Estimates, from a fitted model

# ML-estimated elastic stiffness c_44 [GPa]
FeB<sub>12</sub> 250
Y<sub>0.01</sub>In<sub>0.99</sub> 6.3
Ca<sub>0.98</sub>Mn<sub>0.02</sub>H<sub>2</sub>O<sub>2</sub> [P-3m1] 12
SbSe2 18
Cl3MnRb 7.4
Sb<sub>0.06</sub>As<sub>0.94</sub> 32
NbB<sub>12</sub> 270
VAl<sub>1.85</sub>Ag<sub>0.15</sub> 80
Na<sub>5</sub>Zn<sub>4</sub>BrO<sub>9</sub> 30
Na<sub>3</sub>InRe<sub>3</sub>Sb<sub>7</sub>P<sub>2</sub> 20
Al<sub>0.72</sub>Co<sub>6.32</sub>Ni<sub>0.08</sub>W<sub>0.88</sub> 150
Nb0.68Mo0.32 41